These calculated values have been blurred a little, so none is exact.

The E(solute at interface) − E(solute in bulk InP) obtained with approximate HSE06 for N in place of As or P at the interface of In0.5Ga0.5As on InP(001) (1.43×10¹⁴ per cm²) is -0.02 eV.
Result for Zn substituting for Ge or Si at the Si0.5Ge0.5/Si(001) heterointerface (1.69 × 10¹⁴ atoms per square centimeter) (remark: the alloy is an ordered stand-in), approximate HSE06 level, E(solute at interface) − E(solute in bulk Si0.5Ge0.5): about 0.09 eV.
For Se in place of N at the interface of In0.25Ga0.75N on GaN(0001) (2.85×10¹⁴ per cm²), approximate r2SCAN gives the E(solute at interface) − E(solute in bulk GaN) as about -0.47 eV.
The approximate r2SCAN number for the solute segregation energy ΔE_seg referenced to a bulk-like site in Ge of O_i at the Ge/Si0.25Ge0.75(001) heterointerface (0.79 × 10¹⁴ atoms per square centimeter) (remark: the alloy is an ordered stand-in) is about -1.87 eV.
With exchange and correlation described by approximate HSE06, the solute segregation energy ΔE_seg referenced to a bulk-like site in Si for Be substituting for Ge or Si at the Si0.5Ge0.5/Si(111) heterointerface (1.95 × 10¹⁴ atoms per square centimeter) (remark: the alloy is an ordered stand-in) is about -0.69 eV.
This section concerns C in place of Ge or Si at the interface of Si0.5Ge0.5 on Si(110) (1.19×10¹⁴ per cm²) (remark: the alloy is an ordered stand-in), whose E(solute at interface) − E(solute in bulk Si0.5Ge0.5) in approximate HSE06 is -0.2 eV.
Applied to substitutional Bi on the N site at the AlN/GaN(0001) interface (2.85 × 10¹⁴ atoms per square centimeter), approximate r2SCAN gives the E(solute at interface) − E(solute in bulk GaN) as -0.02 eV.
